Machine-learning estimates, not calculations

[surrogate HSE06] monoclinic HfO2, Re_Hf-Si_O complex (remark: shallow levels aren't counted): ε(-3/-4) above the valence band maximum = 5.68 eV